Values estimated by a neural network for real and hypothetical materials (not calculations).

Compound & Space group & Theory & Re(ε) at 633 nm \\
\hline
SrAgGa$_{2}$Sn & Imm2, no. 44 & ML-r²SCAN & 2.0 \\
Sc$_{12}$CrGa$_{2}$PtRh$_{11}$ & Cmmm, no. 65 & ML-r²SCAN & -4.4 \\
Ca$_{2}$RhIn$_{8}$ & P$\bar{6}$m2, no. 187 & ML-r²SCAN & -18.0 \\
HfTiCu$_{3}$ & P4/nmm, no. 129 & ML-r²SCAN & 3.5 \\